Surrogate-model predictions for materials that may not exist (not first-principles results):

[ML-r²SCAN with spin–orbit coupling] MnK₅N₄ in Pmmn: coefficient α of the linear-in-k spin splitting in the conduction band = 0.000 eV Å
[ML-DFT-r2SCAN] EuSi₆ in Cmcm: Young's modulus = 118 GPa
[ML-DFT-r2SCAN] PtCaB in Pnma: absorptive part of the interband relative permittivity at 1.25 eV = 14
[ML-r²SCAN shifted to the HSE06 gap] La₂Ra₃O₅F₂ in I4/mmm: estimated absorption onset energy minus bandgap = 0.75 eV
[ML-DFT-r2SCAN] Zn₂Zr in P6/mmm: 13 component of the elastic stiffness tensor in Voigt notation = 74 GPa
[ML-r²SCAN+rVV10] TlPa₄K₃Cs₈Se₁₂S₄ in P2/m: Young's modulus = 30 GPa
[ML-DFT-r2SCAN] Mg₂K₂O₃ in P2₁/c: summed IR intensity ΣI_IR = 3024 km/mol
[ML-DFT-r2SCAN] BiLi₂SrSb in P2₁/m: absorptive part of the interband relative permittivity at 2 eV = 7
[ML-DFT-r2SCAN] Re₄Zn₇SrO₂₂ in P-1: phonon contribution to the Helmholtz free energy (T = 100 K) = 64 meV/atom
[ML-DFT-r2SCAN] Zn₁₇Sr₂ in R-3m: B/G = 1.6
[ML-DFT-r2SCAN] YSc2Al3 in P4/mmm: absorptive part of the interband relative permittivity at 2 eV = 29
[ML-DFT-r2SCAN] In₃Ag₄MgSc₂ in Pm: unscreened plasma energy of the conduction electrons = 3.9 eV
[ML-DFT-r2SCAN] CaSr2SbN in P4/mmm: ΔE(VB1–VB2) = 0.01 eV
[ML-r²SCAN+U] CaVC₂O₆ in R-3: phonon contribution to the Helmholtz free energy (T = 100 K) = 103 meV/atom
[ML-r²SCAN, of the electrons alone, at long wavelengths] CuGe₂O₅ in P-1: Δn = 0.13
[ML-r²SCAN+rVV10] cubic NaBr(100) grown on tetragonal ZrO₂(001): minimum interfacial distance = 2.4 angstrom